a-SiO₂/(Rb,Sc)O_x/a-HfO₂ (Rb:Sc = 75:25 in the interlayer) by ML-r²SCAN (remark: a learned potential made the glass; this method failed a lab check; the HfO2 is largely crystalline) -> threshold shift -1.669 V
orthorhombic AlTa₂O₆ (Cmmm) by ML-r²SCAN -> electronic permittivity 6.21
amorphous Hf₀.₈Tb₀.₂O₁.₉ on top of GaSb by ML-r2SCAN with hybrid band edges (remark: a learned potential made the glass; this method failed a lab check; 4f levels left out) -> electron barrier 2.33 eV
hexagonal Ti(0001) contact to cubic RuS₂(100) by ML-r2SCAN+rVV10 with HSE06 band edges (remark: this method failed a lab check) -> electron barrier 0.11 eV
cubic GeAs₂ (Pa-3) by ML-r²SCAN -> formation energy 0.08 eV per atom
TiCuNi3IrRu3Rh3 (Cm), (010) surface by ML-r²SCAN -> surface energy 2.49 J/m²
orthorhombic BaLaFeO₄ (Pnma), (001) surface plane by ML-r2SCAN+U -> ionization potential 4.26 eV
orthorhombic Sr₂Mn₈CdPb₅O₂₃ (Cmm2) by ML-r2SCAN+U -> predicted band gap 0.94 eV
rhombohedral KLaS₂ (R-3m), N_S defect, in the growth that favours it most by ML-r2SCAN+rVV10 with HSE06 band edges (remark: further charges may be stable) -> formation energy with Fermi level in mid gap 1.65 eV
1L GaTe/Bi(01-12) interface by ML-r2SCAN+rVV10 with HSE06 band edges (remark: this method failed a lab check) -> electron barrier 0.59 eV
Ge(001) with a CaAg overlayer by ML-r²SCAN -> interface energy -0.54 J/m²
trigonal La₂O₃ (P-3m1), O vacancy migration, ion charge: -2, path: the easiest by ML-r2SCAN on a learned potential's paths -> migration barrier 0.48 eV
monoclinic AlIrCl₆ (C2), (11-1) surface plane by ML-r2SCAN+rVV10 -> ionization potential 6.93 eV
monoclinic Ba₂CuP₂ (C2/m), (100) surface plane by ML-r2SCAN+rVV10 -> work function 2.31 eV
rhombohedral Sc₆OP (R32) by ML-r²SCAN -> resistivity at 300 K 176 μΩ cm
orthorhombic Ba₂MgTe₃ (Pnma) by ML-r2SCAN and r2SCAN+rVV10 -> static dielectric constant 11.8